Values estimated by a neural network for materials that may not exist (not first-principles results).

- Cd3Se2S (Cc), B interstitial: an ML model of the study of a defect (r2SCAN+rVV10, against HSE06's band edges) (remark: further charges may be stable) mid-gap defect formation energy in the most favourable chemical-potential limit 2.89 eV
- PbZrO3 (Cm): ML-r2SCAN0 high-frequency relative permittivity 4.88
- Ce(111) on TaN-ended Ta2N(10−11) (ε-Fe2N structure): ML-r2SCAN+rVV10 (remark: this method failed a lab check) reversible work per unit area to separate the interface into two free surfaces 3.00 J/m^2
- Sb (R-3m), Ru in dilute solid solution: ML-r2SCAN+rVV10 solution energy relative to the elemental solute 1.32 eV